# Learned estimates of DFT results for real and hypothetical materials

We ran ML-r2SCAN on the interchange of one Ga atom and one Ca atom in colquiriite-type GaCaLiF6 (charge: 0) and found that its energy to exchange two nearby atoms is 3.0 eV.

When the interchange of one Al atom and one Si atom in Al2MnTiY3Si4 (P6_3/m) (charge: 0) is calculated with ML-r2SCAN, the energy to exchange two nearby atoms is 0.7 eV.

When the interchange of one Sc atom and one Ge atom in ScGeNbO6 (P-31m) (charge: 0) is calculated with ML-r2SCAN, the energy to exchange two nearby atoms is 1.1 eV.

We ran ML-r²SCAN+U on the interchange of one Bi atom and one Ga atom in GaBiO3 (R3c) (charge: 0) and found that its energy to exchange two nearby atoms is 2.4 eV.

We ran ML-r2SCAN on Ag and Se on each other's sites in Ag2SeO4 (Fd-3m) (charge: 0) and found that its energy to exchange two nearby atoms is 4.5 eV.

When the interchange of one Ti atom and one Nb atom in Nb4TiS4 (P-1) (charge: 0) is calculated with ML-r2SCAN, the energy to exchange two nearby atoms is 0.3 eV.

When the interchange of one Au atom and one Sn atom in SnAu3 (Cmce) (charge: 0) is calculated with ML-r2SCAN, the energy to exchange two nearby atoms is 0.6 eV.

When the interchange of one Pd atom and one C atom in Pd2CO4 (Pnma) (charge: 0) is calculated with ML-r²SCAN+U, the energy to exchange two nearby atoms is 4.4 eV.

When the interchange of one Zr atom and one Y atom in ZrY (C2) (charge: 0) is calculated with ML-r2SCAN, the energy to exchange two nearby atoms is 0.5 eV.

We ran ML-r2SCAN on the interchange of one Pd atom and one Ag atom in AgPd2Zr2 (P4/mbm) (charge: 0) and found that its energy to exchange two nearby atoms is 0.7 eV.

When the interchange of one Se atom and one W atom in WSe2 (tungsten diselenide) (P6_3/mmc) (charge: 0) is calculated with ML-r²SCAN+rVV10, the energy to exchange two nearby atoms is 8.6 eV.

We ran ML-r²SCAN+U on the interchange of one Fe atom and one Ca atom in CaFe2P2O8 (P1) (charge: 0) and found that its energy to exchange two nearby atoms is 0.7 eV.